Properties predicted by machine learning.

We ran ML-DFT (r2SCAN) on CaLaBO$_{2}$ (I4mm, #107) and found that its lowest bare plasma energy over all polarisations is 1.27 eV.
When CaMnAs2 (P-1) is calculated with ML-r2SCAN+rVV10, the energy change from FM to the most stable non-FM ordering is -141 meV per magnetic atom.
We ran ML-DFT (r2SCAN) on ReHoB$_{4}$ (Pbam, #55) and found that its ρ$_{calc}$ is 10.7 g/cm³.
When AlCuNiHf (P6$_{3}$mc, #186) is calculated with ML-DFT (r2SCAN), the N(E$_{F}$) is 0.513 per eV per atom.